Estimates, from a fitted model

For each compound: ML-estimated highest phonon frequency [cm⁻¹]; ML-estimated formation enthalpy [eV/atom]; ML-estimated shear modulus [GPa]; ML-estimated Debye temperature [K]; ML-estimated coefficient of thermal conductivity [W/m·K]
AlCd<sub>2</sub>CuSe<sub>4</sub> 356, -0.73, 20.7, 218, 1.93
SbTe (#14) 158, -0.12, 17.7, 172, 1.02
HC<sub>2</sub>Cl<sub>6</sub> 1986, -0.29, 3.94, 171, 1.66
Na<sub>2</sub>Cu(WO<sub>4</sub>)<sub>2</sub> 953, -2.06, 34.4, 328, 2.49
Tm2HgS4 340, -1.73, 25.0, 209, 1.75
RbNbSi<sub>3</sub>O<sub>9</sub> 1156, -2.98, 44.0, 479, 2.24
Nd<sub>2</sub>Ru<sub>2</sub>S<sub>7</sub> 393, -1.34, 47.4, 338, 2.50
TlSn<sub>2</sub>Br<sub>5</sub> 164, -0.87, 8.8, 128, 0.414